Task: estimate the ML-r2SCAN+rVV10 result for In2NaKS4(10-14) [R-3m].
Answer: ionization potential (IP) 5.38 eV